Estimated by a model fitted to DFT

trigonal BaMg2Bi2 (0001) on rhombohedral calcium carbonate (10-14)
functional: ML-r2SCAN+rVV10
ideal work of separation: 0.96 J/m²

pyrochlore bismuth ruthenate (100) on cubic yttrium dodecaboride (100)
functional: ML-r2SCAN+rVV10
ideal work of separation: 2.94 J/m²

rhombohedral RbLuS2 (10-11) on orthorhombic cesium peroxide (011)
functional: ML-r2SCAN+rVV10
ideal work of separation: 0.4 J/m²

scandium (0001) coating on C49-structured titanium disilicide (010)
functional: ML-r2SCAN+rVV10
remark: this method has passed no lab check, and failed one on pairs that react
ideal work of separation: 3.29 J/m²

hexagonal Hf5Ge3 (0001) on orthorhombic hafnium pentatelluride (010)
functional: ML-r2SCAN+rVV10
ideal work of separation: 1.74 J/m²

P63/mmc Sm(0001) on Cmcm CaAg(010)
functional: ML-r2SCAN+rVV10
ideal work of separation: 1.33 J/m²

orthorhombic Ir3Si4 (100) on orthorhombic BaPdS2 (110)
functional: ML-r2SCAN+rVV10
remark: this method failed a lab check: work of separation
ideal work of separation: 1.16 J/m²

tetragonal Y2BiO2 (001) on cubic LaPt2 (100)
functional: ML-r2SCAN+rVV10
ideal work of separation: 2.51 J/m²